Calculated results with some random noise added

monoclinic HfO2 in P21/c, Mg substituting for Hf with Sc substituting for Hf as its nearest neighbour by approximate HSE06 => binding energy of the -3 complex -0.14 eV
Al2O3 in R-3c, Cl_O bound to a nearest-neighbour O vacancy with charge +3, corundum by approximate HSE06 => rate-limiting migration barrier (in all three dimensions) 2.38 eV
4H-SiC in P63mc, 1NN complex of a single H interstitial with S on the C sublattice by approximate HSE06 => binding energy at E_F = mid-gap 1.23 eV
wurtzite GaN, Al on the Ga site next to a N interstitial by approximate HSE06 => equilibrium binding energy at the valence band's top 0.22 eV